Rough figures, taken from calculations and perturbed at random.

Estimated pairing energy (Fermi energy at the conduction band edge, > 0 is attractive) for a Ca_Zr-F_O pair in baddeleyite (zirconia) (approximate DFT-HSE06): about 0.81 eV.
According to approximate DFT-HSE06, the pairing energy (Fermi level at the host's own trapped hole's level, > 0 is attractive) for a N_O-Sn_Ga pair in beta-gallium oxide (C2/m) equals about -3.38 eV.
The pairing energy ((Al_Sn–Zn_Sn)³⁻ formed from Al_Sn⁻ + Zn_Sn²⁻, > 0 is attractive) that approximate PBE0 assigns to an Al_Sn-Zn_Sn pair in tetragonal rutile tin dioxide is about -0.69 eV.
Based on approximate DFT-r2SCAN, the pairing energy ((Ga_Si–S_Si)⁺ formed from Ga_Si⁻ + S_Si²⁺, > 0 is attractive) for Ga on Si's site next to S on Si's site in diamond cubic Si (Fd-3m) is estimated at about 1.76 eV.
Within approximate PBE0, the pairing energy ((Al_Ge–Y_Ge)²⁺ formed from Al_Ge⁰ + Y_Ge²⁺, > 0 is attractive) for an Al_Ge-Y_Ge pair in α-quartz germanium dioxide (P3121) (remark: Al_Ge–Y_Ge can rearrange into a lower defect; the host may rearrange around Al_Ge–Y_Ge(+2); Y_Ge can rearrange into a lower defect; the host may rearrange around Y_Ge(+2); a lower state of Y_Ge(+2) may be missing) comes to about 0.53 eV.
At the approximate DFT-HSE06 level, the pairing energy (Fermi energy at the conduction band edge, > 0 is attractive) for a C_Si-Ga_Si pair in zinc-blende SiGe (F-43m, ordered alloy phase) (remark: C_Si–Ga_Si(-1) can rearrange into a lower defect; C_Si(0) can rearrange into a lower defect) is about 0.30 eV.
Density functional theory with approximate DFT-r2SCAN puts the pairing energy ((P_C–S_C)³⁺ formed from P_C⁺ + S_C²⁺, > 0 is attractive) for a P_C-S_C pair in 4H-silicon carbide (P63mc) at -0.83 eV.
For a N_O-Si_Y pair in cubic yttrium oxide, we find the approximate DFT-HSE06 pairing energy (Fermi energy at mid-gap, > 0 is attractive) to be about 0.7 eV.
Using approximate DFT-HSE06, we find that the pairing energy ((F_O–H_i)²⁺ formed from F_O⁺ + H_i⁺, > 0 is attractive) for F on O's site next to interstitial H in alpha-quartz SiO2 (P3221) is about -0.5 eV.
Here the pairing energy ((B_Si–Na_i)⁰ formed from B_Si⁻ + Na_i⁺, > 0 is attractive) for a B_Si-Na_i pair in α-quartz silica (P3221) is given by approximate DFT-HSE06 as 1.71 eV.
The approximate DFT-HSE06 pairing energy (Fermi energy at the conduction band edge, > 0 is attractive) for F on O's site next to Mg on Hf's site in monoclinic HfO2 (P21/c) is 0.97 eV.
The approximate DFT-HSE06 pairing energy (Fermi energy at mid-gap, > 0 is attractive) for a Sr_La-H_i pair in rhombohedral lanthanum aluminate (R-3c) is about 0.5 eV.
Result for a B_Ge-Si_Ge pair in germanium-I, approximate DFT-HSE06 level, pairing energy (Fermi energy at mid-gap, > 0 is attractive): -0.2 eV.
In the approximate PBE0 description of a C_O-F_i pair in monoclinic zirconia (remark: C_O–F_i(+4) can rearrange into a lower defect; C_O–F_i can rearrange into a lower defect; F_i can rearrange into a lower defect), the pairing energy ((C_O–F_i)⁴⁺ formed from C_O⁵⁺ + F_i⁻, > 0 is attractive) is about 2.75 eV.
